Machine-learning estimates for real and hypothetical materials (not first-principles results):

When cubic HfInAg3Te4 (P-43m, no. 215) is calculated with ML-r2SCAN+rVV10 and r2SCAN, the maximum energy harvesting figure of merit is 0.31 GPa.